crystal; symmetry; system; method; remark; result
Cu12 Si6 Sn1 Sr5 Te24; C2, No. 5; (11-1) face; ML-r2SCAN; -; surface energy γ 0.29 J m-2
In1 Rh5 S8; F-43m, No. 216; -; ML-r2SCAN; -; bulk modulus 118 GPa
copper; Fm-3m, No. 225; single palladium impurity atom; ML-r2SCAN; -; dissolution energy from the elemental solute -0.33 eV
Ca3LaNi2Co2N4; Cmm2; -; ML-PBEsol; -; bulk modulus 120 GPa
rutile IrO2 (110)/tetragonal Nb5Te4 (110); -; -; ML-r2SCAN+rVV10; this method failed a lab check; work per unit area to separate the interface into two free surfaces 1.85 J m-2
W3Cd/a-HfSiO4; -; -; ML-r2SCAN; "a learned potential made the glass; this method failed a lab check"; effective metal work function 4.13 eV
Cr7 Mo1 O48 Ra24; Cm, No. 8; -; ML-r2SCAN; -; modulus of rigidity (G) 17.3 GPa
K1 O2 Y1; C2/c, No. 15; (001) face; ML-r2SCAN; -; valence band maximum below the vacuum level 3.34 eV
Pd; Fm-3m; dilute Ga solute; ML-r2SCAN; -; dissolution energy from the elemental solute -2.02 eV
Au1 Mg1 Ru1 Sc1; F-43m, No. 216; -; ML-r2SCAN; -; intrinsic resistivity at 300 K 12.4 μΩ·cm
Ag1 Ga3 Se4 Si1 Te3; R3m, No. 160; -; ML-TASK; -; predicted energy band gap 0.97 eV
Mn2 S4 Ti1; Cm, No. 8; (021) face; ML-r2SCAN; -; surface energy γ 0.47 J m-2
iodine in platinum at 650 K; -; -; ML-r2SCAN; -; ΔG_seg (bulk → GB) -1.01 eV
amorphous Al48Si37Ba15 oxide; -; -; ML-r2SCAN; a learned potential made the glass; static relative permittivity εr 7.36
LiIn4P3TeSe; Imm2; temperature: 300; ML-r2SCAN+rVV10; -; isotropic average of the lattice thermal conductivity tensor at 300 K without isotopic disorder (phonon Boltzmann equation, r2SCAN meta-GGA) 9.5 W m⁻¹ K⁻¹
PtCoO2 (01−12) (delafossite type)/Al (001) interface; -; -; ML-r2SCAN+rVV10; this method failed a lab check; reversible work per unit area to separate the interface into two free surfaces 2.99 J m-2